# ML estimates (not simulated directly)

We ran ML-DFT-r2SCAN on the (133) surface of Mg8RuZn2 [C2/m] and found that its work function is 3.6 eV. We ran ML-DFT-r2SCAN on the (110) surface of cubic Ni-Zn compound NiZn4 [Im-3m, #229] and found that its surface energy is 1.3 J/m2.